# Values estimated by a neural network for known or invented materials (not simulated directly)

Within ML-r2SCAN+rVV10, Cs2PtCl4 in P4/mmm (at 300 K) is found to have a percentage of lattice thermal conductivity from wave-like tunnelling of 12.3.
PtAs2S6 in C2 (at 300 K) was studied in ML-r2SCAN+rVV10, where its percentage of lattice thermal conductivity from wave-like tunnelling equals 0.5.
Within ML-r2SCAN+rVV10, DyAgS2 in P-421m (at 300 K) is found to have a percentage of lattice thermal conductivity from wave-like tunnelling of 9.3.
Within ML-r²SCAN, Ba4Al6O12Se in I-43m (at 300 K) is found to have a percentage of lattice thermal conductivity from wave-like tunnelling of 26.8.
Within ML-r2SCAN+U, RbLaO2 in R-3m (at 300 K) is found to have a percentage of lattice thermal conductivity from wave-like tunnelling of 3.7.
Within ML-r2SCAN+U, MnSc2F6 in P-1 (at 300 K) is found to have a percentage of lattice thermal conductivity from wave-like tunnelling of 14.9.
Within ML-r²SCAN, Zn2Ga2TiO7 in P21 (at 300 K) is found to have a percentage of lattice thermal conductivity from wave-like tunnelling of 6.8.
Within ML-r2SCAN+U, Ni12Sn3TeS6O15 in R3 (at 300 K) is found to have a percentage of lattice thermal conductivity from wave-like tunnelling of 12.5.
Ba2MnPO6 in P21/c (at 300 K) was studied in ML-r2SCAN+U, where its percentage of lattice thermal conductivity from wave-like tunnelling equals 18.3.
Within ML-r2SCAN+U, YTmWO6 in Pna21 (at 300 K) is found to have a percentage of lattice thermal conductivity from wave-like tunnelling of 9.6.
BaZnSi3P4 in P21/m (at 300 K) was studied in ML-r2SCAN+rVV10, where its percentage of lattice thermal conductivity from wave-like tunnelling equals 5.3.
Within ML-r²SCAN, Y2ZrSe5 in Pnma (at 300 K) is found to have a percentage of lattice thermal conductivity from wave-like tunnelling of 12.2.
Ti(PO4)Cl in C2/c (at 300 K) was studied in ML-r²SCAN, where its percentage of lattice thermal conductivity from wave-like tunnelling equals 7.6.
K4Mg3MnBr12 in C2/c (at 300 K) was studied in ML-r2SCAN+rVV10, where its percentage of lattice thermal conductivity from wave-like tunnelling equals 43.8.
Within ML-r²SCAN, Ba2Mg2As2O in R3m (at 300 K) is found to have a percentage of lattice thermal conductivity from wave-like tunnelling of 3.3.
Within ML-r2SCAN+rVV10, MgSc2Te3S in R-3 (at 300 K) is found to have a percentage of lattice thermal conductivity from wave-like tunnelling of 4.4.
BaCa3B4O19 in Pmn21 (at 300 K) was studied in ML-r²SCAN, where its percentage of lattice thermal conductivity from wave-like tunnelling equals 30.3.
Tm(SO3)Hg in Pnma (at 300 K) was studied in ML-r²SCAN, where its percentage of lattice thermal conductivity from wave-like tunnelling equals 15.4.
SiNCl in R-3m (at 300 K) was studied in ML-r2SCAN+rVV10, where its percentage of lattice thermal conductivity from wave-like tunnelling equals 0.6.
Within ML-r²SCAN, CaGa2SiO6 in Cc (at 300 K) is found to have a percentage of lattice thermal conductivity from wave-like tunnelling of 10.3.
Within ML-r²SCAN, BaLa2MnO5 in P4/mbm (at 300 K) is found to have a percentage of lattice thermal conductivity from wave-like tunnelling of 23.7.
spinel CdSc2Se4 (at 300 K) was studied in ML-r²SCAN, where its percentage of lattice thermal conductivity from wave-like tunnelling equals 5.1.
Within ML-r2SCAN+rVV10, Cu10Zn2Sb4S13 in P-1 (at 300 K) is found to have a percentage of lattice thermal conductivity from wave-like tunnelling of 20.3.
Ba8Sr7WO4(O2)14 in P1 (at 300 K) was studied in ML-r²SCAN, where its percentage of lattice thermal conductivity from wave-like tunnelling equals 31.6.
Ba3Te2S in P3m1 (at 300 K) was studied in ML-r2SCAN+rVV10, where its percentage of lattice thermal conductivity from wave-like tunnelling equals 3.1.
MgSe2O6F2 in P-3 (at 300 K) was studied in ML-r2SCAN+rVV10, where its percentage of lattice thermal conductivity from wave-like tunnelling equals 13.2.
Within ML-r²SCAN, pyrochlore-type Pd2In2O7 (at 300 K) is found to have a percentage of lattice thermal conductivity from wave-like tunnelling of 3.8.
Within ML-r²SCAN, NdNbO4 in P2/c (at 300 K) is found to have a percentage of lattice thermal conductivity from wave-like tunnelling of 5.3.
KSb(PS4)2 in R-3 (at 300 K) was studied in ML-r²SCAN, where its percentage of lattice thermal conductivity from wave-like tunnelling equals 29.6.
Fe3ScO6 in Ia-3 (at 300 K) was studied in ML-r²SCAN, where its percentage of lattice thermal conductivity from wave-like tunnelling equals 9.0.
CaHgCo2F8 in Cmmm (at 300 K) was studied in ML-r2SCAN+U, where its percentage of lattice thermal conductivity from wave-like tunnelling equals 19.2.
Within ML-r²SCAN, SrAl2S4 in Fddd (at 300 K) is found to have a percentage of lattice thermal conductivity from wave-like tunnelling of 7.2.